The ML-estimated bulk modulus characteristic of Li2 Pt22 V3 is 230 GPa.
Ba2La0.08Y0.92Cd3O6.85 displays an ML-estimated bulk modulus of 100 GPa.
The ML-estimated bulk modulus of Fe1.8Ni1.2P is roughly 143 GPa.
The reference value for the ML-estimated bulk modulus K of Au13 Si2 is 130 GPa.
Meanwhile, the ML-estimated bulk modulus of As1 Co1 Pd1 is 182 gigapascals.
Moreover, As1 O8 Rh3 Zn1 has an ML-estimated bulk modulus of 97 gigapascals.
The room-temperature ML-estimated incompressibility in Co1 Pt1 Re1 Ru1 is 276 GPa.